Values estimated by a neural network for real and hypothetical materials

We ran ML-r2SCAN+D4 on InGa2Se4 [Imm2] and found that its G is 17.8 GPa. When the ZnO/In₀.₁₂₅Al₀.₁₂₅Ga₀.₇₅N heterojunction grown on GaN(0001) is calculated with ML-HSE06 with spin–orbit coupling (remark: this method failed a lab check), the band offset VBM(first layer) − VBM(second layer) is 0.03 eV.